Estimated by a model fitted to DFT

formula  method  remark  work of separation W_sep [J m⁻²]
orthorhombic CaTiO3(001) covered by orthorhombic TlF(100)  ML-predicted r2SCAN+rVV10  -  0.4
cubic ScPd3(111) covered by tetragonal CoSn2(100)  ML-predicted r2SCAN+rVV10  -  2.4
rhombohedral Al4C3(0001) covered by rhombohedral Ni3S2(10-11)  ML-predicted r2SCAN+rVV10  this method failed a lab check: work of separation  1.1
P4/mmm TaRu(111) on P63mc MoN(10-11)  ML-predicted r2SCAN+rVV10  -  4
cubic ScF3(100) covered by tetragonal ZrAl3(001)  ML-predicted r2SCAN+rVV10  this method failed a lab check: work of separation  0.8
orthorhombic IrGe(001) covered by tetragonal FePt(101)  ML-predicted r2SCAN+rVV10  -  2.8
orthorhombic ScAlN2(110) [wurtzite (10-10)] covered by orthorhombic MgGeN2(100)  ML-predicted r2SCAN+rVV10  -  3.9
orthorhombic ZrGe2(010) covered by tetragonal TaAs(001)  ML-predicted r2SCAN+rVV10  -  4.6
Fm-3m Ca(111) on Pnma SrCO3(001)  ML-predicted r2SCAN+rVV10  this method failed a lab check: work of separation  0.7
orthorhombic LaYO3(110) covered by cubic PbS(110)  ML-predicted r2SCAN+rVV10  -  0.8
tetragonal NbAs(001) covered by cubic Co(111)  ML-predicted r2SCAN+rVV10  -  4.4
hexagonal LaZn5(0001) covered by monoclinic Nb6C5(11-1)  ML-predicted r2SCAN+rVV10  -  3
tetragonal Sr4P2O(001) covered by tetragonal Mo5Si3(100)  ML-predicted r2SCAN+rVV10  this method failed a lab check: work of separation  1.8
cubic GeTe(100) covered by orthorhombic YCuS2(100)  ML-predicted r2SCAN+rVV10  -  0.3
cubic Cs(111) covered by cubic YZn(111)  ML-predicted r2SCAN+rVV10  -  0.8
hexagonal Co(10-10) covered by hexagonal MoP(10-11)  ML-predicted r2SCAN+rVV10  -  3.9